Machine-learning estimates, not calculations

crystal & theory & remark & ideal work of separation [J m-2] \\
\hline
I4/mcm Ta5Ge3(101) on Fm-3m Au(111) & surrogate r2SCAN+rVV10 & - & 2.92 \\
film of hexagonal AuSn(10$\bar{1}$1) on cubic TiPtSn(100) & surrogate r2SCAN+rVV10 & this method failed a lab check: work of separation & 2.05 \\
film of cubic Ta(110) on hexagonal Er(10$\bar{1}$1) & surrogate r2SCAN+rVV10 & - & 3.24 \\
Fm-3m Co2MnSn(110) on P4/nmm BaHCl(001) & surrogate r2SCAN+rVV10 & this method failed a lab check: work of separation & 0.46 \\